Values estimated by a neural network for real and hypothetical materials (not simulated directly)

Task: estimate the ML-HSE06 + spin-orbit coupling result for an In0.125Al0.375Ga0.5P/AlAsP (P content 25%) heterostructure, strained to AlP (001) (remark: this method failed a lab check).
Answer: conduction-band edge of AlAs0.75P0.25 above that of In0.125Al0.375Ga0.5P -0.28 eV

Task: estimate the ML-r²SCAN+rVV10 result for CuGaTe2(110) grown on VP(10-10) (remark: this method failed a lab check).
Answer: interfacial work of separation 1.03 J m⁻²

Q: What does ML-r²SCAN give for BiInSe3 (R-3m)?
A: The K_0 is 24.6 GPa.

Task: estimate the ML-r²SCAN result for Co2PtIr2 (P4/mbm).
Answer: plasma energy ħω_p 4.70 eV

Task: estimate the ML-r²SCAN+rVV10 result for Ca3GaFe2AgSnTe8 (I-42m).
Answer: predicted bandgap energy 0.24 eV

Task: estimate the ML-r²SCAN with HSE06 band edges result for CaGe deposited on F-terminated diamond(110) (remark: this method failed a lab check).
Answer: φ_Bn 0.75 eV

Task: estimate the ML-r²SCAN result for NaPaTaBiO7 (Pmm2).
Answer: electron effective mass m* 7.6 m_e

Task: estimate the ML-HSE result for amorphous Ge24As29Te39Se8 (remark: a learned potential made the glass).
Answer: predicted E_g excluding tail states 1.43 eV